compound, space group, functional, interband ε2 (0.5 eV)
Sr2AgAu6Al, #12, ML-r2SCAN meta-GGA, 70
Ca6Ag5Zn, #65, ML-r2SCAN meta-GGA, 17.1